{"compound": "face-centered tetragonal indium", "system": "dilute P impurity", "method": "ML-r²SCAN", "impurity solution energy relative to its pure element [eV]": 0.86}
{"compound": "Si", "space_group": "Im-3m", "system": "dilute Rh solute", "method": "ML-r²SCAN", "impurity solution energy relative to its pure element [eV]": -1.16}
{"compound": "hexagonal zirconium (Zr)", "space_group": "P63/mmc", "system": "dilute Sn impurity", "method": "ML-r²SCAN", "impurity solution energy relative to its pure element [eV]": -1.29}
{"compound": "fcc palladium", "system": "dilute W impurity", "method": "ML-r²SCAN", "impurity solution energy relative to its pure element [eV]": -0.84}
{"compound": "hexagonal titanium (Ti)", "space_group": "P63/mmc", "system": "dilute Al impurity", "method": "ML-r²SCAN", "impurity solution energy relative to its pure element [eV]": -1.01}
{"compound": "hexagonal silver (Ag)", "space_group": "P63/mmc", "system": "dilute Si impurity", "method": "ML-r²SCAN", "impurity solution energy relative to its pure element [eV]": 0.79}